Estimates for ideal, clean interfaces

Compound, Method, Remark, Result
TiSi2(010) (Cmcm)/cubic ZrB12(100) stack, surrogate r²SCAN+rVV10, -, work of separation per unit area 3.9 J m-2
hexagonal Si3N4(10-10)/rhombohedral NaInSe2(10-14) stack, surrogate r²SCAN+rVV10, -, work of separation per unit area 1.2 J m-2
cubic RuSi(100)/A-type Nd2O3(0001) stack, surrogate r²SCAN+rVV10, -, work of separation per unit area 1.5 J m-2
cubic ScPtSb(110)/zircon-type HfSiO4(101) stack, surrogate r²SCAN+rVV10, -, work of separation per unit area 1.4 J m-2
K(110) on TiAl-ended Ti3AlN(111) (antiperovskite structure), surrogate r²SCAN+rVV10, "this method has passed no lab check, and failed one on pairs that react", interface separation energy 1 J m-2
tetragonal Ba2Nb5O9(001)/orthorhombic YF3(010) stack, surrogate r²SCAN+rVV10, this method failed a lab check: work of separation, work of separation per unit area 0.8 J m-2
wurtz-stannite Cu2MgSiS4(010)/rhombohedral Sb2Te3(0001) stack, surrogate r²SCAN+rVV10, -, work of separation per unit area 0.3 J m-2
cubic LaSe(100)/tetragonal SrGa4(103) stack, surrogate r²SCAN+rVV10, -, work of separation per unit area 1.2 J m-2
CsCl-type TbZn(110)/tetragonal Sr2TiO4(001) stack, surrogate r²SCAN+rVV10, this method failed a lab check: work of separation, work of separation per unit area 1.2 J m-2
Ta(110) on Ta-ended TaN(0001) (tungsten carbide structure), surrogate r²SCAN+rVV10, "this method has passed no lab check, and failed one on pairs that react", interface separation energy 5.6 J m-2
Fm-3m ZrB12(100) on P-31m SrSb2O6(10-12), surrogate r²SCAN+rVV10, this method failed a lab check: work of separation, work of separation per unit area 2 J m-2
orthorhombic Cu2GeTe3(101)/hexagonal ZnS(10-10) stack, surrogate r²SCAN+rVV10, this method failed a lab check: work of separation, work of separation per unit area 0.5 J m-2
tetragonal PdHg(101)/orthorhombic Pd2B(010) stack, surrogate r²SCAN+rVV10, -, work of separation per unit area 2.6 J m-2
monoclinic Hf2Te(001)/hexagonal HfB2(10-11) stack, surrogate r²SCAN+rVV10, -, work of separation per unit area 1.9 J m-2
Immm Nb3B4(001) on I41/amd LuVO4(110), surrogate r²SCAN+rVV10, this method failed a lab check: work of separation, work of separation per unit area 2.1 J m-2
P4/mbm Hf3Si2(111) on P63mc AlN(10-10), surrogate r²SCAN+rVV10, this method failed a lab check: work of separation, work of separation per unit area 2.8 J m-2
Cmcm LaRh(010) on Fm-3m Pb(111), surrogate r²SCAN+rVV10, -, work of separation per unit area 1.5 J m-2
Cu3Au(111) deposited on Ta2Si(112), surrogate r²SCAN+rVV10, "this method has passed no lab check, and failed one on pairs that react", interface separation energy 3.2 J m-2
rock-salt InTe(111)/tetragonal Ga2AsP(100) [zincblende (110)] stack, surrogate r²SCAN+rVV10, this method failed a lab check: work of separation, work of separation per unit area 0.7 J m-2
bcc W(110)/L12 Ni3Si(110) stack, surrogate r²SCAN+rVV10, -, work of separation per unit area 5.1 J m-2
cubic HfRu(111)/monoclinic ZrTe3(001) stack, surrogate r²SCAN+rVV10, -, work of separation per unit area 2.3 J m-2
tetragonal CoPt(001)/tetragonal Sr2TiO4(001) stack, surrogate r²SCAN+rVV10, this method failed a lab check: work of separation, work of separation per unit area 0.7 J m-2
Fm-3m PbTe(110) on F-43m BP(100), surrogate r²SCAN+rVV10, -, work of separation per unit area 0.8 J m-2
Rh(111) on YVO4(110) (zircon structure), surrogate r²SCAN+rVV10, this method failed a lab check: a work of adhesion's change between two substrates, interface separation energy 1 J m-2
P-3m1 Sc2C(01-11) on P42/mmc PtS(110), surrogate r²SCAN+rVV10, this method failed a lab check: work of separation, work of separation per unit area 3.1 J m-2
tetragonal ZrS(001)/orthorhombic ZrPtGe(100) stack, surrogate r²SCAN+rVV10, -, work of separation per unit area 2 J m-2
B2 YAg(110)/cubic V3Sn(110) stack, surrogate r²SCAN+rVV10, -, work of separation per unit area 3.3 J m-2
hexagonal Pt2Si3(10-10)/hexagonal Ti(10-11) stack, surrogate r²SCAN+rVV10, -, work of separation per unit area 4 J m-2
fcc Co(100)/orthorhombic Rb2S3(010) stack, surrogate r²SCAN+rVV10, this method failed a lab check: work of separation, work of separation per unit area 2.5 J m-2
bcc Nb(100)/scheelite-type ZrGeO4(112) stack, surrogate r²SCAN+rVV10, this method failed a lab check: work of separation, work of separation per unit area 3.3 J m-2
Fm-3m GeTe(110) on I-42d AgGaSe2(101), surrogate r²SCAN+rVV10, -, work of separation per unit area 0.4 J m-2
orthorhombic antiperovskite Sr3SiO(100)/orthorhombic Sr3GeO(100) stack, surrogate r²SCAN+rVV10, -, work of separation per unit area 1.6 J m-2